Machine-learning estimates, not calculations

ML-estimated r2SCAN+rVV10 predicts that RhSi(111) grown on Y4C5(010) has an ideal work of separation of 3.5 J m⁻². ML-estimated r2SCAN+rVV10 gives AgMg(110)/Ta-terminated Ta2N(0001) (ε-Fe2N structure) (remark: this method has passed no lab check, and failed one on pairs that react) an ideal work of separation of 3.06 J m⁻². ML-estimated r2SCAN+rVV10 predicts that ZrB2(10-11) grown on Si3Ge(112) [diamond structure (110)] (remark: this method failed a lab check: work of separation) has an ideal work of separation of 2.63 J m⁻². ML-estimated r2SCAN+rVV10 gives α-W(110) grown on MoSe2(0001) (remark: this method failed a lab check: work of separation) an ideal work of separation of 1.17 J m⁻². ML-estimated r2SCAN+rVV10 predicts that ZrSe2(0001) grown on SrTiN2(001) has an ideal work of separation of 0.71 J m⁻². ML-estimated r2SCAN+rVV10 predicts that Fe3Si(110) grown on TlCl(110) (remark: this method failed a lab check: work of separation) has an ideal work of separation of 0.95 J m⁻². ML-estimated r2SCAN+rVV10 predicts that RuAl(100) grown on MoGe2(001) has an ideal work of separation of 5.5 J m⁻². ML-estimated r2SCAN+rVV10 predicts that NiAl(110)/ZrO2-terminated BaZrO3(001) (cubic perovskite structure) (remark: this method failed a lab check: a work of adhesion's change between two substrates) has an ideal work of separation of 1.26 J m⁻².